Estimated by a model fitted to DFT

Formula & Functional & Remark & W_sep [J/m²] \\
\hline
Cr(110) coating on SiC(10−10) (4H structure) & ML-estimated r2SCAN+rVV10 & this method failed its lab check & 3.5 \\
P63/mmc Ti2GaC(0001) on Fm-3m NiSi2(110) & ML-estimated r2SCAN+rVV10 & - & 4.4 \\